Formula, Symmetry, Case, Functional, Median lifetime (heat carriers) [ps]
ZnBO3H, P21/c, at 300 K, ML-DFT-r2SCAN, 8
Nd8NiGa7O24, P-1, at 300 K, ML-r2SCAN+U, 13
Cu2InCrUScO10, P-1, at 300 K, ML-r2SCAN+U, 9
LuO2H2Cl, Pnma, at 300 K, ML-r2SCAN+rVV10, 10
Ni3Mg7Ba2O22, P-1, at 300 K, ML-r2SCAN+U+rVV10, 10
Nb2MgBaO7, Pnma, at 300 K, ML-DFT-r2SCAN, 4.0
SnZr3O8, P-1, at 300 K, ML-DFT-r2SCAN, 7
BiNaP2Se6, P21, at 300 K, ML-DFT-r2SCAN, 11
C10H16Ag2I4N4, P-1, at 300 K, ML-r2SCAN+rVV10, 5
PdLu2O5, Pnma, at 300 K, ML-DFT-r2SCAN, 26
Al5As3Te3, C2/c, at 300 K, ML-DFT-r2SCAN, 38
BaSiSO6, Pc, at 300 K, ML-DFT-r2SCAN, 3.3